Estimated by a model fitted to DFT

formula  case  functional  result
HfO2  vacancy-assisted Y on Hf sites (with V_Hf) with charge -5, monoclinic  ML-estimated r2SCAN  energy barrier for diffusion (excluding formation) 2.76 eV
4H-SiC  single Bi atom replacing Si paired with one Mn atom in an interstitial position at nearest-neighbour distance  surrogate HSE06  complex binding energy for total charge +1 0.34 eV